ML estimates for real and hypothetical materials.

Ta₃VMo₂ in #123 | ML-DFT (r2SCAN) | ε_2^inter(3 eV) 18.8
CsK₃O₄ in #139 | ML-r2SCAN+rVV10 | energy of cohesion 3.02 eV atom⁻¹
GdVThO₆ in #163 | ML-r2SCAN+U | d(log moment)/d(log volume) 0.14
amorphous Nb56Pb44 oxide | ML-r2SCAN+rVV10 (remark: a learned potential made the glass) | average cation CN 5.59
NbMg₃B₂ in #191 | ML-DFT (r2SCAN) | reflectivity for light of wavelength 650 nm 53.3 %
Tl₂HgPdBr₆ in #139 | ML-r2SCAN+SOC | SOC-induced conduction-band spin splitting 0.0 meV
Ca₅MgCrP₂O₁₃ in #14, T = 300 K | ML-r2SCAN+U | median free path of the heat carriers 14.3 nm
LaRh3AuB in P6/mmm | ML-DFT (r2SCAN) | visible light transmittance of a 10 nm film 23.9 %
BaSnZn₂F₈ in #82, T = 300 K | ML-DFT (r2SCAN) | constant-volume heat capacity 2.42 MJ/(m³ K)
La4BiP2Se in P2/m | ML-r2SCAN+rVV10 | product of resistivity and electron mean free path along the most favourable axis 29.1 ×10⁻¹⁶ Ω m²
Ga₂InSbTe₃ in #8 | ML-r2SCAN+rVV10 and r2SCAN | largest longitudinal piezoelectric modulus d 4.9 pC/N
Cr₂TeO₄ in #87, T = 300 K | ML-DFT (r2SCAN) | lattice heat conductivity 10.4 W/mK